Estimates from a network trained on simulations for materials that may not exist (not calculations):

Calculations on LaRh2 on top of InAlP2(001) with ML-DFT (r2SCAN) yield an areal energy density of the interface of -0.54 J/m².
Calculations on Mg on top of AlN(000-1) with ML-DFT (r2SCAN) yield an areal energy density of the interface of 1.32 J/m².
With ML-DFT (r2SCAN), we obtain for CaAg on top of Si(100), with interfacial Ge an areal energy density of the interface of -0.07 J/m².
With ML-DFT (r2SCAN), we obtain for RuGa on top of AlN(10-10) an areal energy density of the interface of 2.20 J/m².
Calculations on Nb3Ir on GaN(000-1) with ML-DFT (r2SCAN) yield an areal energy density of the interface of 1.11 J/m².
With ML-DFT (r2SCAN), we obtain for CaGe2 on GaP(110) an areal energy density of the interface of 0.01 J/m².
Calculations on Ti2Cu3 on top of InGaAs2(001) with ML-DFT (r2SCAN) yield an areal energy density of the interface of -0.27 J/m².
With ML-DFT (r2SCAN), we obtain for RhIn on top of CdTe(001) an areal energy density of the interface of 0.72 J/m².
With ML-DFT (r2SCAN), we obtain for HfNi2Ga on Si(001), with segregated W an areal energy density of the interface of 0.60 J/m².
With ML-DFT (r2SCAN), we obtain for Pd3Pb on top of CdS(000-1) an areal energy density of the interface of 0.59 J/m².
Calculations on HfIr3 on top of In2AsP(110) with ML-DFT (r2SCAN) yield an areal energy density of the interface of 0.73 J/m².
With ML-DFT (r2SCAN), we obtain for PtIn2 on 4H-SiC(000-1) an areal energy density of the interface of 1.72 J/m².